monoclinic C14H12N2O3 (Cc), carriers: electrons | ML-HSE06 with spin-orbit coupling where it matters, over all directions | mean electron effective mass 6.5 m_e
monoclinic InNbO4 (C2/m), In_Nb–Nb_In double antisite, charge: 0 | ML-r²SCAN | energy to exchange two nearby atoms 1.93 eV
a-SiO2/(Ac,Na)O_x/a-HfO2 (Ac:Na = 75:25 in the interlayer) | ML-r²SCAN (remark: a learned potential made the glass; this method failed a lab check; the HfO2 is largely crystalline) | threshold shift -0.920 V
PtGe/c-BN (110) metal-semiconductor junction | ML-r2SCAN with HSE06 band edges (remark: this method failed a lab check) | electron barrier 2.67 eV
cubic HoTe (100)/rhombohedral Bi4Te3 (10-11) contact | ML-r2SCAN+rVV10 with HSE06 band edges (remark: this method failed a lab check; 4f levels left out) | electron barrier -0.08 eV
rhombohedral DyBiSe3 (0001) surface (R3m) | ML-r2SCAN+rVV10 (remark: 4f levels left out) | ionization energy 6.31 eV
Ag2HgGeTeS3 (P1) | ML-r²SCAN | bulk modulus 43.0 GPa
monoclinic TlBaPS4 (P21/m) | ML-r2SCAN+rVV10 | estimated band gap 2.48 eV
YLuO3/LaLu0.75Al0.25O3 heterojunction grown on CaZr0.5Ge0.5O3(001) | an ML model of a dielectric-dependent hybrid + SOC (remark: this method failed a lab check) | electron barrier from the first layer into the second -0.01 eV
orthorhombic V8Al3 (Immm) | ML-r²SCAN | formation energy -0.19 eV/atom
In0.6875Ga0.3125As/In0.1875Al0.3125Ga0.5As0.8125P0.1875 on InP(001) | ML-HSE06 + SOC (remark: this method failed a lab check) | electron barrier from the first layer into the second 0.64 eV
melt-quenched amorphous (SiO2)0.517(MgO)0.36(Sc2O3)0.079(Al2O3)0.045 | ML-HSE (remark: a learned potential made the glass) | estimated gap with tail states 5.55 eV